Surrogate-model predictions

At the estimated hybrid DFT (HSE06) level, Cu on W's site next to N on S's site in 2H-WS2 [P63/mmc] shows a binding energy (positive if they attract) (Cu_W(-1) + N_S(-1) → Cu_W–N_S(-2)) of -0.33 eV.
At the ML-estimated hybrid DFT (HSE06) level, a pair made of La substituting for Ga and La substituting for Ga in monoclinic ZnGaInO4 [P2/m] (an ordered alloy) shows a binding energy (positive if they attract) (La_Ga(0) + La_Ga(+1) → La_Ga–La_Ga(+1)) of 0.24 eV.
According to surrogate hybrid DFT (HSE06), a pair made of an interstitial Be atom and an interstitial H atom in GaAs has a binding energy (positive if they attract) (Be_i(+2) + H_i(-1) → Be_i–H_i(+1)) of 1.84 eV.
According to ML-estimated hybrid DFT (HSE06), a pair made of Fe substituting for Ga and Nb substituting for Ga in β-Ga2O3 has a binding energy (positive if they attract) (between neutral defects) of 0.37 eV.
At the ML-estimated hybrid DFT (HSE06) level, a pair made of Fe substituting for Sc and Lu substituting for Sc in bixbyite Sc2O3 shows a binding energy (positive if they attract) (Fe_Sc(-2) + Lu_Sc(0) → Fe_Sc–Lu_Sc(-2)) of 0.1 eV.
At the ML-predicted hybrid DFT (HSE06) level, a pair made of P substituting for O and an interstitial F atom in alpha-Al2O3 shows a binding energy (positive if they attract) (P_O(0) + F_i(-1) → P_O–F_i(-1)) of 0.65 eV.
At the surrogate hybrid DFT (HSE06) level, a pair made of P substituting for O and Si substituting for Zn in ZnO shows a binding energy (positive if they attract) (P_O(0) + Si_Zn(+2) → P_O–Si_Zn(+2)) of 0.24 eV.
At the ML-hybrid DFT (HSE06) level, a pair made of Be substituting for Ga and an interstitial vanadium atom in GaP shows a binding energy (positive if they attract) (Be_Ga(-1) + vanadium_i(+1) → Be_Ga–vanadium_i(0)) of 0.76 eV.
According to ML-predicted hybrid DFT (HSE06), a pair made of In substituting for Hf and the Hf vacancy in baddeleyite-type HfO2 has a binding energy (positive if they attract) (In_Hf(-1) + v_Hf(-4) → In_Hf–v_Hf(-5)) of -0.66 eV.
According to ML-predicted hybrid DFT (HSE06), a pair made of an interstitial Li atom and an O interstitial in alpha-BeO has a binding energy (positive if they attract) (Fermi level at the conduction band's bottom) of 1.28 eV.
At the surrogate hybrid DFT (HSE06) level, a pair made of Br substituting for O and Mo substituting for In in bixbyite In2O3 shows a binding energy (positive if they attract) (Br_O(+1) + Mo_In(+3) → Br_O–Mo_In(+4)) of -1.21 eV.
At the surrogate hybrid DFT (HSE06) level, a pair made of Al substituting for Si and an interstitial vanadium atom in tetragonal ZrSiO4 [I4_1/amd] shows a binding energy (positive if they attract) (Al_Si(-1) + vanadium_i(-1) → Al_Si–vanadium_i(-2)) of -0.13 eV.
At the surrogate hybrid DFT (HSE06) level, a pair made of the N vacancy and an interstitial Mn atom in h-BN shows a binding energy (positive if they attract) (Fermi level at the conduction band's bottom) of 3.11 eV.
At the estimated hybrid DFT (HSE06) level, a pair made of substitutional Zn and an interstitial vanadium atom in Si shows a binding energy (positive if they attract) (between neutral defects) of 2.62 eV.
According to ML-hybrid DFT (HSE06), a pair made of Li substituting for In and Mg substituting for In in InP has a binding energy (positive if they attract) (Fermi level at the valence band's top) of 0.36 eV.
According to ML-estimated hybrid DFT (HSE06), Mn on Si's site next to interstitial H in β-Si3N4 [P63/m] has a binding energy (positive if they attract) (between neutral defects) of 3.18 eV.
According to ML-estimated hybrid DFT (HSE06), a pair made of Sc substituting for Mg and Sn substituting for Mg in MgO has a binding energy (positive if they attract) (Sc_Mg(0) + Sn_Mg(-1) + e⁻ → Sc_Mg–Sn_Mg(-2)) of 0.84 eV.
According to ML-estimated hybrid DFT (HSE06), a pair made of Sb substituting for Sn and Si substituting for O in rutile SnO2 has a binding energy (positive if they attract) (Sb_Sn(+1) + Si_O(-1) → Sb_Sn–Si_O(0)) of 0.98 eV.
According to estimated hybrid DFT (HSE06), a pair made of As substituting for N and an interstitial H atom in AlN has a binding energy (positive if they attract) (Fermi level at the valence band's top) of -0.92 eV.
According to ML-estimated hybrid DFT (HSE06), a pair made of N substituting for O and an interstitial Cl atom in tetragonal TiSrO3 [I4/mcm] has a binding energy (positive if they attract) (between neutral defects) of 0.66 eV.
At the ML-predicted hybrid DFT (HSE06) level, a pair made of S substituting for Ge and Zr substituting for Ge in zinc-blende Si0.5Ge0.5 (an ordered alloy) shows a binding energy (positive if they attract) (S_Ge(+1) + Zr_Ge(0) → S_Ge–Zr_Ge(+1)) of 0.31 eV.
At the ML-hybrid DFT (HSE06) level, a pair made of an interstitial Na atom and an interstitial Ni atom in Ge shows a binding energy (positive if they attract) (Fermi level at mid-gap) of 0.09 eV.
At the ML-hybrid DFT (HSE06) level, a pair made of the N vacancy and an O interstitial in sinoite (Si2N2O) shows a binding energy (positive if they attract) (Fermi level at the valence band's top) of 1.73 eV.
At the ML-predicted hybrid DFT (HSE06) level, a pair made of Y substituting for Si and an interstitial vanadium atom in α-quartz SiO2 [P3_221] shows a binding energy (positive if they attract) (Y_Si(-1) + vanadium_i(0) → Y_Si–vanadium_i(-1)) of 0.69 eV.
According to ML-hybrid DFT (HSE06), a pair made of B substituting for Ca and W substituting for Ca in alpha-CaF2 has a binding energy (positive if they attract) (B_Ca(+1) + W_Ca(0) → B_Ca–W_Ca(+1)) of 1.05 eV.
According to estimated hybrid DFT (HSE06), a pair made of N substituting for S and N substituting for S in zinc-blende ZnS has a binding energy (positive if they attract) (N_S(-1) + N_S(-1) → N_S–N_S(-2)) of -0.31 eV.
According to ML-predicted hybrid DFT (HSE06), a pair made of W substituting for Ge and an interstitial Na atom in α-quartz GeO2 [P3_121] has a binding energy (positive if they attract) (Fermi level at mid-gap) of -0.54 eV.
According to ML-hybrid DFT (HSE06), a pair made of P substituting for N and an interstitial O atom in GaN has a binding energy (positive if they attract) (P_N(0) + O_i(-2) → P_N–O_i(-2)) of 0.18 eV.
At the ML-hybrid DFT (HSE06) level, a pair made of Ga substituting for O and Na substituting for Ti in rutile TiO2 [P4_2/mnm] shows a binding energy (positive if they attract) (Ga_O(-1) + Na_Ti(-3) → Ga_O–Na_Ti(-4)) of -0.09 eV.
At the estimated hybrid DFT (HSE06) level, a pair made of Hf substituting for Cu and I substituting for O in cuprite (Cu2O) shows a binding energy (positive if they attract) (Hf_Cu(+1) + I_O(-1) → Hf_Cu–I_O(0)) of 1 eV.
At the surrogate hybrid DFT (HSE06) level, a pair made of Si substituting for Zr and an interstitial Be atom in monoclinic ZrO2 [P2_1/c] shows a binding energy (positive if they attract) (Si_Zr(0) + Be_i(0) → Si_Zr–Be_i(0)) of 1.73 eV.
According to ML-estimated hybrid DFT (HSE06), a pair made of Pd substituting for Si and an interstitial O atom in 4H-SiC has a binding energy (positive if they attract) (between neutral defects) of 1 eV.